According to ML-GW (G₀W₀@r²SCAN), monoclinic EuCdB5O10 in No. 14 has a predicted electronic band gap of 3.30 eV.
According to ML-DFT (r2SCAN), Y4Zn3Sn in R-3m has a ΔH_f of -0.50 eV per atom.
According to ML-hybrid DFT (HSE06), substitutional manganese on the bismuth site (Mn(Bi)) in rhombohedral Bi6WO12 in No. 148 (remark: further charges may be stable) has a transition level ε(0/1+) measured from the VBM of 0.94 eV.
According to ML-DFT (r2SCAN), the a-SiO2/a-HfO2 interface with Dy–Pm oxide interlayer (cation ratio 75:25) (remark: a learned potential made the glass; this method failed a lab check; the HfO2 is largely crystalline) has a ΔV_th of -0.430 V.
At the ML-DFT (r2SCAN) level, rhombohedral AgAu8Ga6 in No. 148 shows a shear modulus G of 20.2 GPa.
According to ML-DFT (r2SCAN), amorphous Co76Ta14P10 (remark: a learned potential made the glass) has a mass density of 10.35 g/cm3.
According to ML-r²SCAN+rVV10, Sr4P2Se in Fd-3m has a bulk modulus B of 34.6 GPa.
According to an ML model of a dielectric-dependent hybrid + spin-orbit coupling, a LaAlO3/YGaO3 heterostructure (substrate: SrTiO3(001)) (remark: this method failed a lab check) has a conduction band offset ΔE_c (positive if lower in LaAlO3) of 0.34 eV.
At the ML-DFT (r2SCAN) level, tetragonal rubidium niobate in No. 84 shows an electron band mass of 1.93 mₑ.
At the ML-r²SCAN+rVV10 level, a-Si20.8La15.7O60.3N3.2 (remark: a learned potential made the glass) shows a mass density of 4.41 g/cm3.
At the ML-hybrid DFT (HSE06) level, substitutional aluminum on the tin site (Al(Sn)) in tetragonal MgIn2SnAs4 in No. 121 (remark: further charges may be stable) shows an acceptor ionization energy (1−/0) of 0.02 eV.
According to ML-DFT (r2SCAN), Sr3NbAs3O in Pnma has an effective mass of a hole (m*_h) of 1.00 mₑ.
According to ML-DFT (PBEsol), Hg2Ge3Bi6Pt3O23 in R-3m has a static dielectric constant ε_0 of 36.3.
According to ML-r²SCAN+rVV10, I4/mcm TiSb2(101)/P-3m1 SrZn2As2(10-11) (remark: this method failed a lab check) has an interface separation energy of 0.71 J/m^2.
At the ML-r²SCAN on a learned potential's paths level, cobalt diffusion via vacancies in orthorhombic La2Co3 in No. 64 (path: the easiest) shows a barrier height for migration of 1.00 eV.
At the ML-DFT (r2SCAN) level, triclinic Ba24MgZr5O36 in No. 2 shows a bulk modulus B of 85 GPa.